Surrogate-model predictions

{"compound": "film of CrO2(100) on AlSb(111)B", "method": "ML-estimated r2SCAN+rVV10", "remark": "this method failed a lab check: work of separation", "work of separation [J/m²]": 1.26}
{"compound": "film of Ti2O(01-11) on AlGaN2(100) [wurtzite (11-20)]", "method": "ML-estimated r2SCAN+rVV10", "remark": "this method failed a lab check: work of separation", "work of separation [J/m²]": 2.55}
{"compound": "film of Mo2B(001) on ZnAl2Se4(100)", "method": "ML-estimated r2SCAN+rVV10", "remark": "this method failed a lab check: work of separation", "work of separation [J/m²]": 2.03}
{"compound": "film of Ti2GaC(0001) on Ni3N(10-11)", "method": "ML-estimated r2SCAN+rVV10", "work of separation [J/m²]": 4.72}
{"compound": "film of IrO2(100) on MoSi2(001)", "method": "ML-estimated r2SCAN+rVV10", "work of separation [J/m²]": 3.51}
{"compound": "film of YB6(111) on Ag2SeO4(001)", "method": "ML-estimated r2SCAN+rVV10", "remark": "this method failed a lab check: work of separation", "work of separation [J/m²]": 1.68}
{"compound": "film of SrSi6N8(100) on MgSb2O6(100)", "method": "ML-estimated r2SCAN+rVV10", "work of separation [J/m²]": 3.36}
{"compound": "film of AuSn(10-11) on AlTi4N3(0001)", "method": "ML-estimated r2SCAN+rVV10", "work of separation [J/m²]": 3.39}
{"compound": "film of Ni2In3(0001) on SrGa2Te4(010)", "method": "ML-estimated r2SCAN+rVV10", "remark": "this method failed a lab check: work of separation", "work of separation [J/m²]": 0.64}
{"compound": "film of Sr2TiO4(001) on Si(110)", "method": "ML-estimated r2SCAN+rVV10", "work of separation [J/m²]": 1.28}
{"compound": "film of Ba3MgNb2O9(01-11) on Al5C3N(0001)", "method": "ML-estimated r2SCAN+rVV10", "work of separation [J/m²]": 1.59}
{"compound": "film of cubic La(111) on CaCd2As2(0001)", "method": "ML-estimated r2SCAN+rVV10", "remark": "this method failed a lab check: work of separation", "work of separation [J/m²]": 1.85}